According to ML-r2SCAN+rVV10, CsBi (#123) has a formation energy with SOC of -0.49 eV per atom.